* Al0.125Ga0.875As0.4375Sb0.5625–Al0.625Ga0.375As0.125Sb0.875 heterointerface, strained to InP (001): ML-HSE06 with spin–orbit coupling (remark: this method failed a lab check) CBM of Al0.625Ga0.375As0.125Sb0.875 relative to Al0.125Ga0.875As0.4375Sb0.5625 0.3 eV
* Ga0.3125In0.6875N–Si0.09375Ge0.78125Sn0.125 heterointerface, strained to InP (001): ML-HSE06 with spin–orbit coupling (remark: this method failed a lab check) CBM of Si0.09375Ge0.78125Sn0.125 relative to In0.6875Ga0.3125N 0.4 eV
* In0.1875Ga0.8125As0.5625P0.4375/In0.0625Al0.9375As on GaAs(001): ML-HSE06 with spin–orbit coupling (remark: this method failed a lab check) CBM of In0.0625Al0.9375As relative to In0.1875Ga0.8125As0.5625P0.4375 0.1 eV
* InP0.125As0.875–In0.75Al0.25As0.25P0.75 heterointerface, strained to InP (001): ML-HSE06 with spin–orbit coupling (remark: this method failed a lab check) CBM of In0.75Al0.25As0.25P0.75 relative to InAs0.875P0.125 0.6 eV
* GaSb0.5625As0.4375–Al0.6875Ga0.3125P0.1875Sb0.8125 heterointerface, strained to In0.5625Al0.4375As (001): ML-HSE06 with spin–orbit coupling (remark: this method failed a lab check) CBM of Al0.6875Ga0.3125P0.1875Sb0.8125 relative to GaAs0.4375Sb0.5625 0.4 eV
* Zn0.125Cd0.6875Mg0.1875S–Cd0.6875Hg0.3125S heterointerface, strained to ZnSe (110): ML-HSE06 with spin–orbit coupling (remark: this method failed a lab check) CBM of Hg0.3125Cd0.6875S relative to Zn0.125Cd0.6875Mg0.1875S -0.7 eV
* In0.25Ga0.75As0.5625P0.4375–gallium arsenide heterointerface, strained to GaSb (001): ML-HSE06 with spin–orbit coupling (remark: this method failed a lab check) CBM of GaAs relative to In0.25Ga0.75As0.5625P0.4375 -0.1 eV
* zinc telluride–In0.25Ga0.75As0.625Sb0.375 heterointerface, strained to InP (001): ML-HSE06 with spin–orbit coupling (remark: this method failed a lab check) CBM of In0.25Ga0.75As0.625Sb0.375 relative to ZnTe -1.1 eV
* Ge0.25Si0.75–Sn0.09375Si0.90625 heterointerface, strained to Ge (001): ML-HSE06 with spin–orbit coupling (remark: this method failed a lab check) CBM of Si0.90625Sn0.09375 relative to Si0.75Ge0.25 0.0 eV
* In0.1875Ga0.8125As0.9375Sb0.0625–In0.25Ga0.75As0.3125P0.6875 heterointerface, strained to InP (001): ML-HSE06 with spin–orbit coupling (remark: this method failed a lab check) CBM of In0.25Ga0.75As0.3125P0.6875 relative to In0.1875Ga0.8125As0.9375Sb0.0625 0.3 eV
* indium arsenide–Ga0.125In0.875P heterointerface, strained to GaSb (001): ML-HSE06 with spin–orbit coupling (remark: this method failed a lab check) CBM of In0.875Ga0.125P relative to InAs 0.5 eV
* Hg0.1875Mg0.8125Se0.5625Te0.4375–Hg0.1875Cd0.125Mg0.6875Se heterointerface, strained to Zn0.75Mg0.25Te (110): ML-HSE06 with spin–orbit coupling (remark: this method failed a lab check) CBM of Hg0.1875Cd0.125Mg0.6875Se relative to Hg0.1875Mg0.8125Se0.5625Te0.4375 -0.4 eV
* In0.9375Al0.0625P/Al0.5625Ga0.4375As0.375Sb0.625 on GaAs(001): ML-HSE06 with spin–orbit coupling (remark: this method failed a lab check) CBM of Al0.5625Ga0.4375As0.375Sb0.625 relative to In0.9375Al0.0625P 0.3 eV
* Ga0.5625Al0.4375N–Al0.875In0.125N heterointerface, strained to ZnO (0001): ML-HSE06 with spin–orbit coupling (remark: this method failed a lab check) CBM of In0.125Al0.875N relative to Al0.4375Ga0.5625N 0.2 eV
* Mg0.75Hg0.25Se–Ga0.125Al0.875Sb heterointerface, strained to In0.25Al0.75Sb (001): ML-HSE06 with spin–orbit coupling (remark: this method failed a lab check) CBM of Al0.875Ga0.125Sb relative to Hg0.25Mg0.75Se 0.9 eV
* Ga0.6875Al0.3125As–Ga0.125Al0.875As heterointerface, strained to GaAs (001): ML-HSE06 with spin–orbit coupling (remark: this method failed a lab check) CBM of Al0.875Ga0.125As relative to Al0.3125Ga0.6875As -0.1 eV
* Ga0.5In0.5P–Sn0.0625Ge0.9375 heterointerface, strained to GaAs (001): ML-HSE06 with spin–orbit coupling (remark: this method failed a lab check) CBM of Ge0.9375Sn0.0625 relative to In0.5Ga0.5P -0.3 eV
* Ge0.8125Si0.1875–Hg0.375Cd0.625S0.375Se0.625 heterointerface, strained to Si0.25Ge0.75 (001): ML-HSE06 with spin–orbit coupling (remark: this method failed a lab check) CBM of Hg0.375Cd0.625S0.375Se0.625 relative to Si0.1875Ge0.8125 -0.9 eV
* Ga0.125In0.875As–Ga0.875Al0.125As heterointerface, strained to InP (001): ML-HSE06 with spin–orbit coupling (remark: this method failed a lab check) CBM of Al0.125Ga0.875As relative to In0.875Ga0.125As 0.5 eV
* GaSb0.375As0.625–Al0.1875In0.8125P heterointerface, strained to InP (001): ML-HSE06 with spin–orbit coupling (remark: this method failed a lab check) CBM of In0.8125Al0.1875P relative to GaAs0.625Sb0.375 0.2 eV
* In0.0625Ga0.9375As0.6875Sb0.3125–In0.5Al0.5As0.75P0.25 heterointerface, strained to InAs (001): ML-HSE06 with spin–orbit coupling (remark: this method failed a lab check) CBM of In0.5Al0.5As0.75P0.25 relative to In0.0625Ga0.9375As0.6875Sb0.3125 0.4 eV
* InSb/ZnTe on In0.75Al0.25As(001): ML-HSE06 with spin–orbit coupling (remark: this method failed a lab check) CBM of ZnTe relative to InSb 0.9 eV
* Si0.28125Ge0.71875/Si0.3125Ge0.6875 on Si0.75Ge0.25(001): ML-HSE06 with spin–orbit coupling (remark: this method failed a lab check) CBM of Si0.3125Ge0.6875 relative to Si0.28125Ge0.71875 0.0 eV
* aluminum antimonide–Al0.6875Ga0.3125As0.5Sb0.5 heterointerface, strained to GaSb (110): ML-HSE06 with spin–orbit coupling (remark: this method failed a lab check) CBM of Al0.6875Ga0.3125As0.5Sb0.5 relative to AlSb -0.4 eV
* Cd0.8125Mg0.1875S0.8125Te0.1875/GaAs on InAs(110): ML-HSE06 with spin–orbit coupling (remark: this method failed a lab check) CBM of GaAs relative to Cd0.8125Mg0.1875S0.8125Te0.1875 -0.4 eV
* cadmium selenide–In0.5625Al0.4375As0.9375P0.0625 heterointerface, strained to InP (001): ML-HSE06 with spin–orbit coupling (remark: this method failed a lab check) CBM of In0.5625Al0.4375As0.9375P0.0625 relative to CdSe 0.6 eV
* In0.5625Al0.0625Ga0.375P–GaSb0.75As0.25 heterointerface, strained to GaAs (110): ML-HSE06 with spin–orbit coupling (remark: this method failed a lab check) CBM of GaAs0.25Sb0.75 relative to In0.5625Al0.0625Ga0.375P -0.1 eV
* Si0.40625Ge0.59375/Si0.9375Sn0.0625 on Si(001): ML-HSE06 with spin–orbit coupling (remark: this method failed a lab check) CBM of Si0.9375Sn0.0625 relative to Si0.40625Ge0.59375 -0.2 eV
* AlSb0.1875P0.8125–silicon heterointerface, strained to GaAs (001): ML-HSE06 with spin–orbit coupling (remark: this method failed a lab check) CBM of Si relative to AlP0.8125Sb0.1875 -0.4 eV
* AlSb0.1875As0.8125–In0.375Al0.625As0.875Sb0.125 heterointerface, strained to InP (001): ML-HSE06 with spin–orbit coupling (remark: this method failed a lab check) CBM of In0.375Al0.625As0.875Sb0.125 relative to AlAs0.8125Sb0.1875 0.0 eV
* GaSb0.5625As0.4375–Al0.8125In0.1875Sb heterointerface, strained to InAs (001): ML-HSE06 with spin–orbit coupling (remark: this method failed a lab check) CBM of In0.1875Al0.8125Sb relative to GaAs0.4375Sb0.5625 0.8 eV
* Ge0.6875Si0.3125–Ge0.65625Si0.34375 heterointerface, strained to Si0.78125Ge0.21875 (001): ML-HSE06 with spin–orbit coupling (remark: this method failed a lab check) CBM of Si0.34375Ge0.65625 relative to Si0.3125Ge0.6875 0.0 eV